Estimates, from a fitted model

ML-estimated bulk modulus [GPa]:
BiCd is 34.9
Ca5Ge2N6 is 102
MoZrTe is 88
Pt3Li4BaO9 is 95
Ti3As2 is 129
Cu2TiO4 is 110
YSi0.35Pd2.85Pt0.15 is 142
Sr3S2Se is 52
Er2Ni1.78Al0.06In0.94 is 86
Mn0.99Fe0.01CoGe is 119
HfY2O5 is 148
LiTiSiRu is 155
KTeHO2 is 24.4
MnCeN3 (Pnma) is 161
Fe2Y5 is 50
YbFeSbAs2O10 is 84
SnIn6Ta8 is 142
Fe5P2 is 161
Os12As5 is 282
Hf2Sb3 is 94
Al2.01SiO5.05F0.95H0.43 is 158
AgSe4Au is 37.0
Ga4Nd2O9 is 164
LaSi4P12 is 56
Al0.47Fe0.53HO2 is 150
Zn2CdLiF7 is 78
BaAgGa2 is 46.8
CeCaO3 is 120
YSi2HO6 is 91
VCaS3 is 61
GeSbI is 24.5
Ti3Co3C is 205